Estimated by a model fitted to DFT

- InAs(100) [F4̄3m] with a ScPt₃(100) [Pm3̄m] overlayer: ML-predicted r²SCAN+rVV10 (remark: this method failed a lab check: work of separation) ideal work of separation (W_sep) 3 J/m2
- LaAlO₃(011̄2) [R3̄c] with an AcOCl(001) [P4/nmm] overlayer: ML-predicted r²SCAN+rVV10 ideal work of separation (W_sep) 0.5 J/m2
- Fddd TiSi2(001) on P4/nmm LaOF(100): ML-predicted r²SCAN+rVV10 (remark: this method failed a lab check: work of separation) ideal work of separation (W_sep) 1.4 J/m2
- TeO₂(101) [P4₁2₁2] with a Ta₂Ni(110) [I4/mcm] overlayer: ML-predicted r²SCAN+rVV10 (remark: this method failed a lab check: work of separation) ideal work of separation (W_sep) 4.9 J/m2
- YB₄(001) [P4/mbm] with a Mn₂Au(001) [I4/mmm] overlayer: ML-predicted r²SCAN+rVV10 ideal work of separation (W_sep) 3.7 J/m2
- PrOI(001) [P4/nmm] with a Pd₃Sn(111) [Pm3̄m] overlayer: ML-predicted r²SCAN+rVV10 (remark: this method failed a lab check: work of separation) ideal work of separation (W_sep) 0.4 J/m2
- P63/mmc Ru(10-10) on Pnma Ca2Si(001): ML-predicted r²SCAN+rVV10 (remark: this method failed a lab check: work of separation) ideal work of separation (W_sep) 3 J/m2
- MgIn₂S₄(100) [Fd3̄m] with a ScNi₂(100) [Fd3̄m] overlayer: ML-predicted r²SCAN+rVV10 (remark: this method failed a lab check: work of separation) ideal work of separation (W_sep) 2.8 J/m2
- P4/mbm Ta3B2(111) on P63/mmc Mo2GaC(0001): ML-predicted r²SCAN+rVV10 ideal work of separation (W_sep) 5.6 J/m2
- CaNb₂O₆(100) [Pbcn] with a TiO₂(101) [I4₁/amd] overlayer: ML-predicted r²SCAN+rVV10 ideal work of separation (W_sep) 0.8 J/m2
- Zr₂InN(0001) [P6₃/mmc] with a TiB₂(101̄1) [P6/mmm] overlayer: ML-predicted r²SCAN+rVV10 ideal work of separation (W_sep) 4.5 J/m2
- Pm-3m VTc(111) on R-3m NaInSe2(10-11): ML-predicted r²SCAN+rVV10 (remark: this method failed a lab check: work of separation) ideal work of separation (W_sep) 2.2 J/m2
- Pm-3m HfIr3(111) on P6/mmm BaAg5(11-21): ML-predicted r²SCAN+rVV10 ideal work of separation (W_sep) 2.6 J/m2
- I-4 Cu2ZnSnSe4(001) on Pm-3m KMnF3(100): ML-predicted r²SCAN+rVV10 ideal work of separation (W_sep) 0.9 J/m2
- Y₄C₅(110) [Pbam] with a ZrRu(110) [Pm3̄m] overlayer: ML-predicted r²SCAN+rVV10 ideal work of separation (W_sep) 2.6 J/m2
- Pm-3m HfRu(110) on Pnma LaCrO3(100): ML-predicted r²SCAN+rVV10 (remark: this method failed a lab check: work of separation) ideal work of separation (W_sep) 3.1 J/m2
- AgGaS₂(110) [I4̄2d] with a NaTmS₂(101̄4) [R3̄m] overlayer: ML-predicted r²SCAN+rVV10 ideal work of separation (W_sep) 0.7 J/m2
- Pnma TiB(001) on Fm-3m Ir2P(100): ML-predicted r²SCAN+rVV10 ideal work of separation (W_sep) 6 J/m2
- SnSe(111) [Cmcm] with a TiSe₂(0001) [P3̄m1] overlayer: ML-predicted r²SCAN+rVV10 (remark: this method failed a lab check: work of separation) ideal work of separation (W_sep) 0.3 J/m2
- Rh(001)–WB(112) interface: ML-predicted r²SCAN+rVV10 (remark: this method has passed no lab check, and failed one on pairs that react) separation work 5 J/m2
- BaTiO₃(100) [P4mm] with an AgCuS(110) [Cmcm] overlayer: ML-predicted r²SCAN+rVV10 ideal work of separation (W_sep) 0.9 J/m2
- TiTc(100) [Pm3̄m] with a NbAs(101) [I4₁md] overlayer: ML-predicted r²SCAN+rVV10 ideal work of separation (W_sep) 4.5 J/m2
- LaYO₃(001) [Pnma] with a Dy₂O₃(110) [Ia3̄] overlayer: ML-predicted r²SCAN+rVV10 ideal work of separation (W_sep) 1.6 J/m2
- ThNi₂(101̄1) [P6/mmm] with an Ir₂Si(001) [Pnma] overlayer: ML-predicted r²SCAN+rVV10 ideal work of separation (W_sep) 4.1 J/m2
- Fm-3m Cu(111) on P-421m BaS3(100): ML-predicted r²SCAN+rVV10 (remark: this method failed a lab check: work of separation) ideal work of separation (W_sep) 1.6 J/m2
- CaHBr(001) [P4/nmm] with a NbPd₃(001) [I4/mmm] overlayer: ML-predicted r²SCAN+rVV10 (remark: this method failed a lab check: work of separation) ideal work of separation (W_sep) 0.8 J/m2
- Ba₂PCl(101̄4) [R3̄m] with a Sr₄P₂O(001) [I4/mmm] overlayer: ML-predicted r²SCAN+rVV10 ideal work of separation (W_sep) 1 J/m2
- CdAs₂(100) [I4₁22] with a CaO(100) [Fm3̄m] overlayer: ML-predicted r²SCAN+rVV10 ideal work of separation (W_sep) 0.5 J/m2
- CaCrO₄(100) [I4₁/amd] with a Zr₂N₂S(0001) [P6₃/mmc] overlayer: ML-predicted r²SCAN+rVV10 ideal work of separation (W_sep) 1 J/m2
- R-3m AgScO2(0001) on Pbam Bi2Al4O9(100): ML-predicted r²SCAN+rVV10 ideal work of separation (W_sep) 1.5 J/m2
- NaHoS₂(101̄4) [R3̄m] with a Pa(110) [I4/mmm] overlayer: ML-predicted r²SCAN+rVV10 (remark: this method failed a lab check: work of separation) ideal work of separation (W_sep) 1.9 J/m2
- BaF₂(111) [Fm3̄m] with a BaAg₅(0001) [P6/mmm] overlayer: ML-predicted r²SCAN+rVV10 (remark: this method failed a lab check: work of separation) ideal work of separation (W_sep) 0.5 J/m2